Task: estimate the ML-r2SCAN+rVV10 result for RbSnAs (P6<sub>3</sub>mc, no. 186).
Answer: shear modulus G 18.9 GPa

Q: What does ML-DFT (r2SCAN) give for a-La<sub>0.43</sub>Hf<sub>0.3</sub>Al<sub>0.27</sub>O<sub>1.437</sub>N<sub>0.142</sub> (remark: a learned potential made the glass)?
A: The ε<sub>s</sub> is 19.6.

Task: estimate the ML-DFT (r2SCAN) result for amorphous SiO<sub>2</sub>/HfO<sub>2</sub> with a mixed-oxide dipole layer (75% Zr, 25% Tl) (remark: a learned potential made the glass; this method failed a lab check; the HfO2 is largely crystalline).
Answer: change in threshold voltage -0.354 V

Task: estimate the ML-DFT (r2SCAN) result for Ni<sub>9</sub>Li<sub>2</sub>Ge<sub>4</sub> (I-42m, no. 121).
Answer: bulk modulus B 161 GPa

Q: What does ML-r2SCAN+rVV10 give for the corundum-type Ga<sub>2</sub>O<sub>3</sub>(11−20)/Ag(001) interface (remark: this method failed a lab check)?
A: The interfacial cleavage energy is 0.93 J/m².

Q: What does ML-hybrid DFT (HSE06) give for Sr<sub>12</sub>Al<sub>2</sub>ZnFe (Cmme, no. 67)?
A: The predicted bandgap is 0.00 eV.

Q: What does ML-r2SCAN+rVV10 give for K<sub>4</sub>Nb<sub>2</sub>O<sub>7</sub> (P-3m1, no. 164)?
A: The hole mass is 4.3 m₀.

Task: estimate the ML-hybrid DFT (HSE06) result for AlHfBO<sub>5</sub> (Pm, no. 6).
Answer: high-frequency dielectric constant 3.31

Task: estimate the ML-DFT (r2SCAN) result for Ho<sub>2</sub>W<sub>4</sub>O<sub>15</sub> (P2<sub>1</sub>/c, no. 14) (temp. 300 K).
Answer: isotopically pure lattice thermal conductivity 1.28 W m-1 K-1

Task: estimate the ML-r2SCAN, quasi-harmonic to first order result for GdNiB<sub>2</sub> (Amm2, no. 38).
Answer: average linear CTE at 300 K (r2SCAN) 7.7 ppm/°C

Task: estimate the ML-r2SCAN, quasi-harmonic to first order result for W<sub>8</sub>O (P4<sub>2</sub>/mnm, no. 136).
Answer: average linear CTE at 300 K (r2SCAN) 5.0 ppm/°C

Q: What does ML-DFT (r2SCAN) give for the (2-1-13) face of CuCrO<sub>3</sub> (R-3, no. 148)?
A: The surface formation energy is 1.07 J/m².

Q: What does ML-r2SCAN with HSE06's shift give for amorphous Si82Fe18 oxide (remark: a learned potential made the glass; this method failed a lab check)?
A: The predicted Tauc gap is 5.14 eV.

Q: What does ML-DFT (r2SCAN) give for Mg<sub>2</sub>In<sub>4</sub>Fe<sub>2</sub>CuO<sub>12</sub> (P-1, no. 2) (temperature: 300)?
A: The direction-averaged phonon thermal conductivity of the isotopically pure crystal at 300 K from the Boltzmann transport equation with r2SCAN is 10.0 W m-1 K-1.

Q: What does ML-r2SCAN+rVV10 give for Mn<sub>2</sub>ZnGa<sub>4</sub>Sn<sub>2</sub>S<sub>5</sub> (P1, no. 1) (temperature: 300)?
A: The direction-averaged phonon thermal conductivity of the isotopically pure crystal at 300 K from the Boltzmann transport equation with r2SCAN is 3.9 W m-1 K-1.

Q: What does ML-r2SCAN+rVV10 give for amorphous Bi47Ta41Al12 oxide (remark: a learned potential made the glass)?
A: The density is 7.89 g/cm3.

Task: estimate the ML-DFT (r2SCAN) result for MgRuCo<sub>2</sub>C (P4/mmm, no. 123).
Answer: predicted bandgap 0.00 eV

Task: estimate the ML-r2SCAN, quasi-harmonic to first order result for Mn6Se2C (P4/mmm).
Answer: average linear CTE at 300 K (r2SCAN) 14.4 ppm/°C

Q: What does ML-DFT (r2SCAN) give for amorphous La35Al35Ta30 oxide (remark: a learned potential made the glass)?
A: The predicted energy gap including band tails is 4.14 eV.

Q: What does ML-r2SCAN+rVV10 with HSE06 band edges give for C2/m Pt3Si(10-1) on C2/c V2Se9(110) (remark: this method failed a lab check)?
A: The n-type barrier height is 0.89 eV.

Task: estimate the ML-r2SCAN+rVV10 result for Nb<sub>2</sub>CS<sub>2</sub>/ML ZrNCl.
Answer: W<sub>ad</sub> (unrelaxed) 0.25 J/m²

Task: estimate the ML-DFT (r2SCAN) result for Sr<sub>7</sub>H<sub>12</sub>I<sub>2</sub> (P-6, no. 174).
Answer: static k value 9.7

Q: What does ML-DFT (r2SCAN) give for Co deposited on 4H-SiC(000-1)?
A: The areal energy density of the interface is 2.48 J/m².

Q: What does ML-r2SCAN+U give for Ni<sub>2</sub>Ge<sub>3</sub>O<sub>8</sub> (C2/m, no. 12)?
A: The m<sub>e</sub>* is 0.35 m₀.